Machine-learning estimates, not calculations

Within ML-predicted r2SCAN+rVV10, the Ta2B(001)/NiB(010) interface is found to have a work of separation of 4.86 J/m^2.
Within ML-predicted r2SCAN+rVV10, the Hf3AlN(021)/AgAlS2(101) interface (remark: this method failed a lab check: work of separation) is found to have a work of separation of 2.41 J/m^2.
Within ML-predicted r2SCAN+rVV10, P-6m2 WN(0001) on Fm-3m ThN(100) is found to have a work of separation of 4.83 J/m^2.
Within ML-predicted r2SCAN+rVV10, I4/mmm In(110) on I4/m Nb5Te4(110) is found to have a work of separation of 0.7 J/m^2.
P4/nmm BiOI(001) on P4/nmm LaCuOSe(101) was studied in ML-predicted r2SCAN+rVV10, where its work of separation equals 0.4 J/m^2.
Within ML-predicted r2SCAN+rVV10, the CuPN2(101)/NaCl(100) interface is found to have a work of separation of 0.69 J/m^2.
the NiAl(111)/HfTe2(0001) interface was studied in ML-predicted r2SCAN+rVV10, where its work of separation equals 1.46 J/m^2.
the Ti4O5(101)/PtSn(10-11) interface was studied in ML-predicted r2SCAN+rVV10, where its work of separation equals 3.34 J/m^2.